Neural-network predictions (not first-principles results)

* R-3c NaNO3(10-14) on R-3c Ga2O3(0001): ML-r²SCAN+rVV10 with HSE06 band edges hole barrier from NaNO3 into Ga2O3 -1.06 eV
* film of LaBO3(101) [Pnma] on La2TiO5(001) [Pnma]: ML-r²SCAN+rVV10 with HSE06 band edges hole barrier from LaBO3 into La2TiO5 -0.33 eV
* film of MoS2(0001) [P6_3/mmc] on LaAsTe(001) [Pnma]: ML-r²SCAN+rVV10 with HSE06 band edges hole barrier from MoS2 into LaAsTe -0.98 eV
* film of SrY2O4(100) [Pnma] on Lu2O3(100) [Ia-3], lattice match 2: ML-r²SCAN+rVV10 with HSE06 band edges hole barrier from SrY2O4 into Lu2O3 0.35 eV
* film of Bi2Se3(0001) [R-3m] on Ba2ZnO3(010) [C2/c], lattice match 2: ML-r²SCAN+rVV10 with HSE06 band edges hole barrier from Bi2Se3 into Ba2ZnO3 -0.47 eV
* film of CaCd2P2(0001) [P-3m1] on ScPtSb(100) [F-43m], lattice match 2: ML-r²SCAN+rVV10 with HSE06 band edges hole barrier from CaCd2P2 into ScPtSb -0.92 eV
* F-43m YNiSb(110) on I41/amd TiO2(101): ML-r²SCAN+rVV10 with HSE06 band edges hole barrier from YNiSb into TiO2 3.37 eV
* film of BiO2(100) [C2/c] on Si(100) [Fd-3m]: ML-r²SCAN+rVV10 with HSE06 band edges hole barrier from BiO2 into Si -1.35 eV
* film of CdBr2(0001) [P6_3mc] [4H polytype] on LiO(11-20) [P6_3/mmc]: ML-r²SCAN+rVV10 with HSE06 band edges hole barrier from CdBr2 into LiO -1.73 eV
* film of SiS2(010) [Ibam] on BaZrO3(100) [Pm-3m]: ML-r²SCAN+rVV10 with HSE06 band edges hole barrier from SiS2 into BaZrO3 -1.15 eV
* film of SrWO4(001) [I4_1/a] on ZnS(110) [F-43m]: ML-r²SCAN+rVV10 with HSE06 band edges hole barrier from SrWO4 into ZnS -2.37 eV
* film of ScAuSn(110) [F-43m] on CaCN2(11-20) [R-3m]: ML-r²SCAN+rVV10 with HSE06 band edges hole barrier from ScAuSn into CaCN2 2.88 eV
* film of NaCl(100) [Fm-3m] on PbZrO3(001) [Pbam]: ML-r²SCAN+rVV10 with HSE06 band edges hole barrier from NaCl into PbZrO3 -1.12 eV
* film of Mg2Ge(110) [Fm-3m] on BiVO4(11-1) [C2/c], lattice match 2: ML-r²SCAN+rVV10 with HSE06 band edges hole barrier from Mg2Ge into BiVO4 3.03 eV
* film of Na3Sb(0001) [P6_3/mmc] on Si(110) [Fd-3m], lattice match 2: ML-r²SCAN+rVV10 with HSE06 band edges hole barrier from Na3Sb into Si -0.07 eV
* film of LiBr(100) [Fm-3m] on InSe(0001) [P6_3/mmc]: ML-r²SCAN+rVV10 with HSE06 band edges hole barrier from LiBr into InSe -1.41 eV
* film of KLaO2(10-14) [R-3m] on Xe(110) [Fm-3m]: ML-r²SCAN+rVV10 with HSE06 band edges hole barrier from KLaO2 into Xe 3.35 eV
* film of Gd3NbO7(100) [Cmcm] on SiO2(10-10) [P3_221]: ML-r²SCAN+rVV10 with HSE06 band edges (remark: 4f levels left out) hole barrier from Gd3NbO7 into SiO2 1.11 eV
* film of SrP(10-10) [P-62m] on BaTiO3(210) [P4mm]: ML-r²SCAN+rVV10 with HSE06 band edges hole barrier from SrP into BaTiO3 2.77 eV
* film of PtAs2(110) [Pa-3] on Al2O3(01-12) [R-3c]: ML-r²SCAN+rVV10 with HSE06 band edges hole barrier from PtAs2 into Al2O3 3.40 eV
* film of BN(110) [F-43m] on Y3TaO7(010) [C222_1]: ML-r²SCAN+rVV10 with HSE06 band edges hole barrier from BN into Y3TaO7 -0.41 eV
* film of SrGa4O7(110) [C2/c] on Ga2AsP(100) [P-4m2] [zincblende (110)]: ML-r²SCAN+rVV10 with HSE06 band edges hole barrier from SrGa4O7 into Ga2AsP -2.99 eV
* film of K2PtCl4(201) [P4/mmm] on InSe(0001) [P6_3/mmc]: ML-r²SCAN+rVV10 with HSE06 band edges hole barrier from K2PtCl4 into InSe -0.65 eV
* film of SrF2(111) [Fm-3m] on Si(110) [Fd-3m]: ML-r²SCAN+rVV10 with HSE06 band edges hole barrier from SrF2 into Si -5.93 eV